# Machine-learning estimates for possibly hypothetical materials (not simulated directly)

| compound | symmetry | system | method | remark | result |
|---|---|---|---|---|---|
| Sc4SbTeBr4 | P2/m, #10 | - | ML-HSE06 | - | predicted electronic band gap 0.00 eV |
| Sc2ZrO5 | P63/mmc, #194 | - | ML-r2SCAN, quasi-harmonic to first order | - | average linear CTE at room temperature (r2SCAN) 5.7 ×10⁻⁶ K⁻¹ |
| P63/m LaBr3(10-10) on C2/m CuAl(10-1) | - | - | ML-r2SCAN+rVV10 | this method failed a lab check | ideal work of separation (W_sep) 0.41 J m-2 |
| K2NaYF6 | P21/c, #14 | Na-site vacancy (VNa) | ML-DD-RSH-CAM | further charges may be stable | (0/1-) level relative to the valence band maximum 3.88 eV |
| HgGeF5 | P-1, #2 | F hopping between interstitial positions, ion charge: -1, path: the easiest | ML-r2SCAN on a learned potential's paths | - | migration energy barrier 0.30 eV |
| 1L SnS2/CoSi2(111) | - | - | ML-r2SCAN+rVV10 | - | unrelaxed separation energy per unit area 0.90 J m-2 |
| Li2B4N5H | Pnma, #62 | B antisite on the Li site (BLi) | ML-HSE06 | further charges may be stable | (1+/0) level relative to the valence band maximum 3.22 eV |
| Bf-titanium monoboride | - | - | ML-r2SCAN | - | average linear thermal expansion coefficient at room temperature 5.9 ×10⁻⁶ K⁻¹ |
| CuMg14ZnO16 | P4/mmm, #123 | - | ML-r2SCAN | - | predicted electronic band gap 0.38 eV |
| Si(111) with a PtSn overlayer | - | - | ML-r2SCAN | - | γ_int 0.26 J m-2 |
| LaRh6Sb4 | P-6m2 | - | ML-r2SCAN+rVV10 | - | shear modulus 54 GPa |
| glassy Ge12Te42Se46 | - | - | ML-r2SCAN+rVV10 | a learned potential made the glass | elastic modulus (E) 16.4 GPa |